According to ML-DFT (r2SCAN), Cu alloyed with Ga (T = 900 K) has a ΔG$_{seg}$ (bulk → GB) of -0.22 eV.
According to ML-r2SCAN+rVV10, amorphous strontium boron magnesium zirconium oxynitride (Sr$_{0.5}$B$_{0.2}$Mg$_{0.17}$Zr$_{0.13}$O$_{0.925}$N$_{0.203}$) (remark: a learned potential made the glass) has a mass density of 4.10 g/cm³.
At the ML-r2SCAN+rVV10 level, monolayer antimonene on Pt(111) shows an ideal work of separation (unrelaxed) of 2.00 J/m2.
At the ML-DFT (r2SCAN) level, Sc$_{3}$Ti$_{2}$Ge$_{3}$ [Fm$\bar{3}$m] shows a Drude plasma energy ħΩ_p of 1.68 eV.
According to ML-DFT (r2SCAN), a stack with a mixed oxide of neodymium (75%) and gallium (25%) between amorphous SiO$_{2}$ and amorphous HfO$_{2}$ (remark: a learned potential made the glass; this method failed a lab check; the HfO2 is largely crystalline) has a threshold voltage shift ΔV$_{th}$ of -0.461 V.
At the ML-r2SCAN+rVV10 with HSE06 band edges level, a cubic YPt$_{3}$(100)/orthorhombic aluminum tantalate (010) stack (remark: this method failed a lab check) shows an n-type barrier height of 1.06 eV.
At the ML-DFT (r2SCAN) level, Ca$_{3}$(PO$_{4}$)$_{2}$ [P2$_{1}$/c] shows a CBM effective mass of 0.55 m_0.
At the ML-DFT (r2SCAN) level, the (11-20) surface of Ca2Gd8Si7 [R-3] shows a work function Φ of 2.79 eV.